an ML model of a learned potential gives amorphous Si15Ge3Se76S6 a volumetric mass density of 3.5 g/cm3.
ML-DFT-r2SCAN gives Cd₂Zn₄Ti₃O₁₂ in #18 a r2SCAN high-frequency relative permittivity of 5.1.
ML-DFT-r2SCAN predicts that HfK₂GeO₅ in #129 has an incompressibility of 87 GPa.
ML-r2SCAN+rVV10 predicts that amorphous SnZnMgOx (Sn:Zn:Mg = 81:14:5) (remark: a learned potential made the glass) has a volumetric mass density of 6.4 g/cm3.
ML-r2SCAN+rVV10 with HSE06 band edges predicts that tetragonal ZnF₂(100) contacted by body-centered cubic Mo(110), lattice match 4 (remark: this method failed a lab check) has an n-type barrier height of 1.5 eV.
ML-r2SCAN with HSE06 band edges gives the Mg₂La/BeTe(001) contact (remark: this method failed a lab check) an n-type barrier height of 1.1 eV.
ML-DFT-r2SCAN gives In₃Sc₂Y₃ in #71 a predicted band gap of 0.0 eV.
ML-r2SCAN+rVV10 gives Sc₃ZrYTe₆Se₂ in #2 a shear modulus of elasticity of 24 GPa.
ML-DFT-r2SCAN gives Al₄Rh₃MnSr₂ in #115 a plasma frequency of 3.3 eV.
ML-r2SCAN+rVV10 gives RaSeS₂(100) surface in #113 an ionization energy of 5.3 eV.
ML-r2SCAN+rVV10 gives CaCdZnAs2 in P3m1 an incompressibility of 61 GPa.
ML-DFT-r2SCAN predicts that Re₂Hf₉Se₁₈ in #189 has an incompressibility of 55 GPa.
ML-DFT-r2SCAN predicts that LaSeAs(102̄) surface in #14 has an ionization energy of 4.5 eV.
ML-r2SCAN+U predicts that CoBiF₅ in #115 (at 300 K) has a lattice thermal conductivity κ_pure of isotopically pure material of 1.8 W/(m K).
ML-DFT-r2SCAN gives Y4Er12ScTa3In4 in P-31m a plasma frequency of 1.8 eV.
ML-DFT-r2SCAN predicts that a dilute Zr impurity in body-centered cubic niobium metal has a solution enthalpy referenced to the pure solute element of 0.4 eV.